Output of a DFT surrogate for materials that may not exist

Calculations on paired Ge-on-Zn and Zn-on-Ge antisites in GeZn3 (space group Pm-3n) (charge: 0) with ML-r2SCAN meta-GGA yield a ΔE for site exchange of a nearby atom pair of 0.46 eV. Calculations on Sn and Ni on each other's sites in SrNiSn (space group Fmm2) (charge: 0) with ML-r2SCAN meta-GGA yield a ΔE for site exchange of a nearby atom pair of 1.74 eV. With ML-r2SCAN+rVV10, we obtain for the H14C16N3Cl3O2 (113) surface (space group C2) (from the bulk band edges) an IP of 5.77 eV. Calculations on C7H6ClN5Zn (space group P21/c) with ML-r2SCAN+rVV10 yield an electron effective mass of 7.6 m0.